Properties predicted by machine learning for known or invented materials (not simulated directly).

We ran ML-DFT (r2SCAN) on Hf3Zr [Pmm2] and found that its phonon-limited resistivity at 300 K is 34.7 μΩ cm. When tetragonal DyTbSiGeB2 [P4/mbm] is calculated with ML-DFT (r2SCAN), the phonon-limited resistivity at 300 K is 28.4 μΩ cm. When hexagonal Zr5GeSb3 [P63/mcm] is calculated with ML-PBEsol + spin-orbit coupling, the phonon-limited resistivity at 300 K is 59 μΩ cm. When tetragonal HoZr2V3HIr2 [P4mm] is calculated with ML-DFT (r2SCAN), the phonon-limited resistivity at 300 K is 45.6 μΩ cm. We ran ML-PBEsol + spin-orbit coupling on IrBi2 [P21/c] and found that its phonon-limited resistivity at 300 K is 56 μΩ cm. When orthorhombic Ga6Pt3Ca [Cmcm] is calculated with ML-DFT (PBEsol), the phonon-limited resistivity at 300 K is 21.7 μΩ cm. We ran ML-DFT (PBEsol) on MgCuSn2 [Cmcm] and found that its phonon-limited resistivity at 300 K is 17.3 μΩ cm. We ran ML-DFT (r2SCAN) on Sc5CP2 [Pbam] and found that its phonon-limited resistivity at 300 K is 85 μΩ cm. We ran ML-DFT (r2SCAN) on orthorhombic NbZr2C3 [Pnma] and found that its phonon-limited resistivity at 300 K is 30.5 μΩ cm. When tetragonal CrThSiN [P4/nmm] is calculated with ML-DFT (r2SCAN), the phonon-limited resistivity at 300 K is 63 μΩ cm. When tetragonal Mn2ScSi2 [I4/mmm] is calculated with ML-DFT (PBEsol), the phonon-limited resistivity at 300 K is 33.2 μΩ cm. We ran ML-DFT (PBEsol) on cubic GeB4As3 [Pm-3] and found that its phonon-limited resistivity at 300 K is 16.5 μΩ cm. When rhombohedral Ti5Ge2C3 [R-3m] is calculated with ML-DFT (PBEsol), the phonon-limited resistivity at 300 K is 15.5 μΩ cm. When ScPtZn2 [Cmcm] is calculated with ML-DFT (r2SCAN), the phonon-limited resistivity at 300 K is 24.8 μΩ cm. When cubic Pt3Mn [Pm-3m] is calculated with ML-DFT (r2SCAN), the phonon-limited resistivity at 300 K is 10.1 μΩ cm. When Ba2YTiO6 [Fm-3m] is calculated with ML-DFT (PBEsol), the phonon-limited resistivity at 300 K is 65 μΩ cm. We ran ML-DFT (PBEsol) on tetragonal SnAl2Ga2 [I4/mmm] and found that its phonon-limited resistivity at 300 K is 10.9 μΩ cm. We ran ML-DFT (r2SCAN) on cubic NiCo7 [Pm-3] and found that its phonon-limited resistivity at 300 K is 4.22 μΩ cm. When tetragonal Zn12Er [I4/mmm] is calculated with ML-DFT (r2SCAN), the phonon-limited resistivity at 300 K is 9.7 μΩ cm. When tetragonal Co5Sc2SiH2 [P4/mbm] is calculated with ML-DFT (r2SCAN), the phonon-limited resistivity at 300 K is 26.6 μΩ cm. When Y4Sc8As9SeS2 [P-3m1] is calculated with ML-DFT (PBEsol), the phonon-limited resistivity at 300 K is 18.8 μΩ cm. When tetragonal Mg2Hg2Sr [I4/mmm] is calculated with ML-PBEsol + spin-orbit coupling, the phonon-limited resistivity at 300 K is 17.1 μΩ cm. We ran ML-DFT (r2SCAN) on cubic Hf11Rh2 [I-43m] and found that its phonon-limited resistivity at 300 K is 214 μΩ cm. We ran ML-DFT (r2SCAN) on cubic Ti3HfO [Pm-3m] and found that its phonon-limited resistivity at 300 K is 28.7 μΩ cm. We ran ML-DFT (r2SCAN) on orthorhombic GaRhY [Pnma] and found that its phonon-limited resistivity at 300 K is 48 μΩ cm. When hexagonal RuNdSi [P-62m] is calculated with ML-DFT (r2SCAN), the phonon-limited resistivity at 300 K is 98 μΩ cm. We ran ML-PBEsol + spin-orbit coupling on orthorhombic La3N2 [Fddd] and found that its phonon-limited resistivity at 300 K is 98 μΩ cm. We ran ML-DFT (r2SCAN) on cubic CaSr7 [Fm-3m] and found that its phonon-limited resistivity at 300 K is 21.3 μΩ cm. When monoclinic Ba9Si9Ag10Pd4Rh2 [Cm] is calculated with ML-PBEsol + spin-orbit coupling, the phonon-limited resistivity at 300 K is 80 μΩ cm. We ran ML-DFT (r2SCAN) on cubic ZnAuAs [F-43m] and found that its phonon-limited resistivity at 300 K is 50 μΩ cm. We ran ML-DFT (PBEsol) on rhombohedral Zn9Li6Mg2Zr2 [R-3m] and found that its phonon-limited resistivity at 300 K is 24.2 μΩ cm. When HfCuGeAs [P4/nmm] is calculated with ML-PBEsol + spin-orbit coupling, the phonon-limited resistivity at 300 K is 18.7 μΩ cm.